DyB2Ag2 (P4/mbm)
functional: ML-r²SCAN
plasma frequency: 4.3 eV

LaNiIn2 (Cmcm)
functional: ML-r²SCAN
plasma frequency: 3.3 eV

Os3Ni12Sb (P4/mmm)
functional: ML-r²SCAN
plasma frequency: 3.1 eV

orthorhombic In4 P1 Sb1 Y8 (Imm2)
functional: ML-r²SCAN
plasma frequency: 1.5 eV